# ML estimates for real and hypothetical materials (not simulated directly)

ML-r²SCAN+U run on MnTa3(PO4)6 in P1 finished: characteristic Debye temperature Θ = 385 K